Estimated by a model fitted to DFT

wurtzite AlN (P63mc), 1NN complex of a single Ca atom replacing Al with a single N interstitial / ML-HSE06 / binding energy (Fermi level at the conduction band's bottom): -0.8 eV
wurtzite ZnO, S occupying one O site as a nearest neighbour of C on the Zn sublattice / ML-estimated HSE06 / binding energy (positive if they attract) (between neutral defects): 1.13 eV